Q: What does ML-DFT (r2SCAN) give for a CdZn/SiO2 stack (remark: a learned potential made the glass; this method failed a lab check)?
A: The effective workfunction Φ_eff is 3.91 eV.

Q: What does ML-DFT (r2SCAN) give for largely disordered Tl3Hf on amorphous HfO2 (remark: a learned potential made the glass; this method failed a lab check)?
A: The effective workfunction Φ_eff is 3.60 eV.

Q: What does ML-DFT (r2SCAN) give for crystalline V3Ta on amorphous Al2O3 (remark: a learned potential made the glass; this method failed a lab check)?
A: The effective workfunction Φ_eff is 3.92 eV.

Q: What does ML-DFT (r2SCAN) give for TaZn on amorphous HfO2 (remark: a learned potential made the glass; this method failed a lab check)?
A: The effective workfunction Φ_eff is 3.80 eV.